These calculated values have been blurred a little, so none is exact

With approximate HSE06, we obtain for a pair made of N in an interstitial position and a substitutional O impurity at the C site in 4H-silicon carbide (space group P6₃mc, hexagonal) (remark: O_C–N_i(+1) can rearrange into a lower defect; O_C–N_i(0) can rearrange into a lower defect; O_C–N_i can rearrange into a lower defect) a (1+/0) level relative to the valence band maximum of 1.98 eV.

Calculations on a pair made of a substitutional Mg impurity at the Hf site and a substitutional La impurity at the Zr site in ordered Hf₀.₅Zr₀.₅O₂ (space group Pc, monoclinic) (an ordered alloy) with approximate HSE06 (remark: the host may rearrange around La_Zr–Mg_Hf(0); the host may rearrange around Mg_Hf(+1); a lower state of Mg_Hf(+1) may be missing) yield an Eb (positive if bound) for (La_Zr–Mg_Hf)[0] formed from La_Zr[1-] + Mg_Hf[1+] of 0.89 eV.

With approximate HSE06, we obtain for a pair made of Co in an interstitial position and Al at a substitutional site in c-silicon an Eb (positive if bound) for neutral pair from neutral constituents of 1.59 eV.